At the ML-r2SCAN+rVV10 with HSE06 band edges level, SnS<sub>2</sub> (0001) deposited on LiNbO<sub>2</sub> (0001) shows a barrier height for holes going from SnS<sub>2</sub> to LiNbO<sub>2</sub> of -1.93 eV.
At the ML-r2SCAN+rVV10 with HSE06 band edges level, Sr<sub>2</sub>NI (10-14) deposited on Zn<sub>2</sub>SnO<sub>4</sub> (101) [spinel (111)] shows a barrier height for holes going from Sr<sub>2</sub>NI to Zn<sub>2</sub>SnO<sub>4</sub> of 2.12 eV.